These calculated values have been blurred a little, so none is exact

When Ca on Al's site next to La on Al's site in alpha-Al2O3 in R-3c is calculated with approximate HSE06, the complex binding energy for Ca_Al (q = +1) + La_Al (q = +1) → (Ca_Al-La_Al) (q = +2) (> 0 is attractive) is 0.09 eV. When tungsten hopping between interstitial positions in ordered ferroelectric ZrHfO4 (q=+2) is calculated with approximate r²SCAN, the migration energy barrier along the [0 0 1] direction is 2.63 eV. When O_C-As_Si in 4H-SiC is calculated with approximate HSE06, the (1+/2+) level relative to the valence band maximum is 0.67 eV. When La_Hf-C_O in ferroelectric orthorhombic HfO2 is calculated with approximate HSE06, the complex binding energy for C_O (q = -2) + La_Hf (q = -1) → (C_O-La_Hf) (q = -3) (> 0 is attractive) is -0.93 eV.